RuSb2(110)/Gd2Ti2O7(100) heterojunction by ML-r2SCAN+rVV10 with HSE06 band edges (remark: 4f levels left out) → valence band offset of RuSb2 with respect to Gd2Ti2O7 3.08 eV
SiO2(100) (P4_12_12)/ZnSnAs2(110) heterojunction by ML-r2SCAN+rVV10 with HSE06 band edges → valence band offset of SiO2 with respect to ZnSnAs2 -3.53 eV
PtO2(100)/KrF2(101) heterojunction by ML-r2SCAN+rVV10 with HSE06 band edges → valence band offset of PtO2 with respect to KrF2 1.70 eV
P4/nmm SrHCl(001) on F-43m BeTe(110) by ML-r2SCAN+rVV10 with HSE06 band edges → valence band offset of SrHCl with respect to BeTe -1.51 eV